Surrogate-model predictions

compound & space group & system & theory & remark & result \\
\hline
cubic Y2O3 & Ia-3 & Si on Y's site next to W on Y's site & ML-estimated HSE06 & shallow levels aren't counted & charge-state transition level (0/+1) referenced to the VBM 4.32 eV \\
Si (silicon) & - & Fe-Cr pair (Fe$_\text{i}$–Cr$_\text{i}$) & surrogate HSE06 & shallow levels aren't counted & charge-state transition level (0/+1) referenced to the VBM 1.03 eV \\
GaSb (gallium antimonide) & - & Ni-K pair (Ni$_\text{Ga}$–K$_\text{Ga}$) & ML-estimated HSE06 & - & binding energy (K$_\text{Ga}^{0}$ + Ni$_\text{Ga}^{-1}$ + h⁺ → (K$_\text{Ga}$-Ni$_\text{Ga}$)$^{0}$, positive = bound) 0.36 eV \\
cubic NiSi$_2$ (nickel disilicide) & Fm$\bar{3}$m, no. 225 & Te–vacancy pair moving on the Si sublattice, fluorite-type & ML-r2SCAN & - & migration barrier 1.84 eV \\
monoclinic hafnium dioxide & - & Li-Ta pair (Li$_\text{i}$–Ta$_\text{Hf}$) & estimated HSE06 & - & binding energy (Ta$_\text{Hf}^{-1}$ + Li$_\text{i}^{+1}$ → (Ta$_\text{Hf}$-Li$_\text{i}$)$^{0}$, positive = bound) 0.57 eV \\
sinoite (disilicon dinitride oxide) & - & Y-P pair (Y$_\text{Si}$–P$_\text{N}$) & estimated HSE06 & shallow levels aren't counted & charge-state transition level (+2/+3) referenced to the VBM 0.8 eV \\
MgO (magnesia) & - & Cl-N pair (Cl$_\text{i}$–N$_\text{O}$) & surrogate HSE06 & - & binding energy (N$_\text{O}^{-1}$ + Cl$_\text{i}^{0}$ → (N$_\text{O}$-Cl$_\text{i}$)$^{-1}$, positive = bound) 0.47 eV \\
monoclinic InGaZnO$_4$ (IGZO) & P2/m, no. 10 & La-B pair (La$_\text{In}$–B$_\text{In}$), ordered alloy phase & estimated HSE06 & - & binding energy (B$_\text{In}^{0}$ + La$_\text{In}^{0}$ → (B$_\text{In}$-La$_\text{In}$)$^{0}$, positive = bound) 0.41 eV \\
InP & F-43m & Cr migration by the interstitial mechanism, zinc-blende, charge +2 & ML-r2SCAN & - & migration barrier 0.97 eV \\
h-boron nitride & - & Cl-Al pair (Cl$_\text{i}$–Al$_\text{B}$) & ML-estimated HSE06 & - & binding energy (Al$_\text{B}^{0}$ + Cl$_\text{i}^{-1}$ → (Al$_\text{B}$-Cl$_\text{i}$)$^{-1}$, positive = bound) 1.25 eV \\
GaN (gallium(III) nitride) & - & Si interstitial migration, neutral & ML-r2SCAN & - & migration barrier 1.23 eV \\
β-gallia & - & Ga-Cu pair (Ga$_\text{i}$–Cu$_\text{i}$) & ML-predicted HSE06 & - & binding energy (neutral defects, positive = bound) 1.21 eV \\
cubic ordered Si$_{0.5}$Ge$_{0.5}$ & F$\bar{4}$3m, no. 216 & La interstitial migration, ordered zinc-blende, +1 charge state & ML-estimated r2SCAN & - & migration barrier 1.69 eV \\
c-boron arsenide & - & F-Si pair (F$_\text{i}$–Si$_\text{As}$) & ML-estimated HSE06 & - & binding energy (Fermi energy at mid-gap, positive = bound) 0.23 eV \\
2H-molybdenum(IV) sulfide & - & Y-Hf pair (Y$_\text{Mo}$–Hf$_\text{Mo}$) & ML-estimated HSE06 & - & binding energy (Fermi energy at mid-gap, positive = bound) -0.27 eV \\
rutile stannic oxide & P4$_2$/mnm, no. 136 & W-C pair (W$_\text{Sn}$–C$_\text{O}$) & ML-estimated HSE06 & - & binding energy (C$_\text{O}^{+4}$ + W$_\text{Sn}^{+2}$ → (C$_\text{O}$-W$_\text{Sn}$)$^{+6}$, positive = bound) -2.01 eV \\
AlN (aluminum nitride) & - & O-I pair (O$_\text{i}$–I$_\text{N}$) & ML-estimated HSE06 & shallow levels aren't counted & charge-state transition level (0/+2) referenced to the VBM 1.85 eV \\
cubic indium sesquioxide & - & N-Li pair (N$_\text{O}$–Li$_\text{In}$) & estimated HSE06 & shallow levels aren't counted & charge-state transition level (0/+1) referenced to the VBM 2.4 eV \\
GaAs (gallium(III) arsenide) & - & Li-Sb pair (Li$_\text{i}$–Sb$_\text{Ga}$) & ML-predicted HSE06 & shallow levels aren't counted & charge-state transition level (+1/+3) referenced to the VBM 1.04 eV \\
β-silicon nitride & - & Ta-C pair (Ta$_\text{Si}$–C$_\text{N}$) & estimated HSE06 & - & binding energy (C$_\text{N}^{+1}$ + Ta$_\text{Si}^{+1}$ → (C$_\text{N}$-Ta$_\text{Si}$)$^{+2}$, positive = bound) -0.88 eV \\
cubic scandium(III) oxide & - & N-Ca pair (N$_\text{i}$–Ca$_\text{Sc}$) & ML-predicted HSE06 & - & binding energy (Ca$_\text{Sc}^{-1}$ + N$_\text{i}^{+2}$ → (Ca$_\text{Sc}$-N$_\text{i}$)$^{+1}$, positive = bound) 0.97 eV \\
alpha-quartz silicon dioxide & - & Zn-Al pair (Zn$_\text{Si}$–Al$_\text{Si}$) & surrogate HSE06 & shallow levels aren't counted & charge-state transition level (0/+1) under the CBM 7.28 eV \\
cubic Cu$_2$O (dicopper oxide) & Pn$\bar{3}$m, no. 224 & Ar interstitial migration, cuprite, neutral & ML-estimated HSE06 & - & migration barrier 0.56 eV \\
tetragonal ZrSiO$_4$ (zirconium orthosilicate) & I4$_1$/amd, no. 141 & O-La pair (O$_\text{Zr}$–La$_\text{Si}$) & surrogate HSE06 & - & binding energy (La$_\text{Si}^{-1}$ + O$_\text{Zr}^{0}$ → (La$_\text{Si}$-O$_\text{Zr}$)$^{-1}$, positive = bound) 1.92 eV \\
α-aluminium oxide & - & vacancy-C pair (V$_\text{Al}$–C$_\text{O}$) & ML-HSE06 & shallow levels aren't counted & charge-state transition level (-3/-1) referenced to the VBM 4.65 eV \\
4H-SiC & P63mc & As on C's site next to a vacancy of Si & estimated HSE06 & shallow levels aren't counted & charge-state transition level (0/+1) referenced to the VBM 0.45 eV \\
hafnon (hafnium orthosilicate) & - & Sn-Nb pair (Sn$_\text{Si}$–Nb$_\text{Si}$) & ML-predicted HSE06 & - & binding energy (Nb$_\text{Si}^{0}$ + Sn$_\text{Si}^{0}$ → (Nb$_\text{Si}$-Sn$_\text{Si}$)$^{0}$, positive = bound) 0.1 eV \\
monoclinic ordered Hf$_{0.5}$Zr$_{0.5}$O$_2$ & Pc, no. 7 & O-Mg pair (O$_\text{i}$–Mg$_\text{Zr}$), ordered alloy phase & ML-HSE06 & shallow levels aren't counted & charge-state transition level (-2/0) referenced to the VBM 1.64 eV \\
A-type lanthanum(III) oxide & - & Ta-Sr pair (Ta$_\text{La}$–Sr$_\text{La}$) & ML-HSE06 & shallow levels aren't counted & charge-state transition level (-1/0) referenced to the VBM 4.55 eV \\
SnO & P4/nmm & W migration by the interstitial mechanism, tetragonal, charge +4 & estimated HSE06 & - & migration barrier 1.43 eV \\
rutile germanium oxide & P4$_2$/mnm, no. 136 & Li-C pair (Li$_\text{i}$–C$_\text{O}$) & estimated HSE06 & shallow levels aren't counted & charge-state transition level (+3/+5) under the CBM 2.69 eV \\
rhombohedral lanthanum aluminum oxide & R$\bar{3}$c, no. 167 & Mn-Zr pair (Mn$_\text{i}$–Zr$_\text{La}$) & ML-estimated HSE06 & - & binding energy (Zr$_\text{La}^{0}$ + Mn$_\text{i}^{-1}$ → (Zr$_\text{La}$-Mn$_\text{i}$)$^{-1}$, positive = bound) 0.94 eV \\